These calculated values have been blurred a little, so none is exact

alpha-quartz SiO2, zirconium-potassium pair (Zr_Si–K_i)
functional: approximate HSE06
remark: the host may rearrange around Zr_Si–K_i(-1); Zr_Si–K_i(-1) may not be converged
trap depth Ec − Et (+/-): 1.27 eV

wurtzite GaN, cadmium-manganese pair (Cd_Ga–Mn_Ga)
functional: approximate HSE06
donor ionization energy (+/0): 2.33 eV

α-Al2O3 in R-3c, Cl on O's site next to a vacancy of Al
functional: approximate HSE06
remark: Cl_O–v_Al can rearrange into a lower defect
trap depth Ec − Et (-/2-): 6 eV